Estimated by a model fitted to DFT

Formula & System & Theory & Remark & Result \\
\hline
baddeleyite-type HfO2 & native O interstitial next to a vanadium interstitial defect & ML-HSE06 & shallow levels aren't counted & charge-state transition level (−2/−1) referenced to the VBM 4.57 eV \\
4H-SiC & I_C-Se_Si complex & ML-HSE06 & - & binding energy of the complex (neutral defects, energy released on pairing) 1.57 eV \\
monoclinic ZrO2 & V_Zr-Cu_i complex & estimated HSE06 & shallow levels aren't counted & charge-state transition level (−2/−1) referenced to the VBM 1.8 eV \\
corundum (Al2O3) & B_Al-Ca_Al complex & ML-predicted HSE06 & shallow levels aren't counted & charge-state transition level (+1/+2) referenced to the VBM 0.32 eV \\